To the reader: each result here is what a machine-learned model estimates the named functional would give, not a calculation or measurement. Some random noise has been added.

In the ML-predicted r²SCAN description of a single tungsten interstitial at the buried interface of Ti5Sn3-covered Si(100) (remark: an idealized interface), the solute segregation energy (energy with the dopant at its preferred interface site less that with it in the semiconductor) is -3.5 eV.
The short answer is that the ML-predicted r²SCAN segregation energy (negative when the best interface site is more stable than a site inside the semiconductor) for selenium on a host lattice site sitting between the Cr film and the Ge(100) surface (remark: an idealized interface) is -2.6 eV.
The ML-predicted r²SCAN interfacial segregation energy for an interface between Yb (fcc) and SiGe(100) containing zinc on the Si sublattice (remark: an idealized interface) is -2.9 eV.
With ML-predicted r²SCAN, the best-site segregation energy (interface minus semiconductor interior) for antimony at a site normally held by Si at the interface between Pt (fcc) and Si(111) (remark: an idealized interface) is about -0.95 eV.
For platinum at an interstitial site at the junction of VGe2 and Si(111) (remark: an idealized interface), the ML-predicted r²SCAN bulk-to-interface transfer energy (dopant energy at the best interface site minus that in the semiconductor) is -2.3 eV.
For gallium on a host lattice site at the interface that Si(100) forms with EuSi2 (remark: an idealized interface), ML-predicted r²SCAN gives the segregation energy (negative when the best interface site is more stable than a site inside the semiconductor) as -1.2 eV.
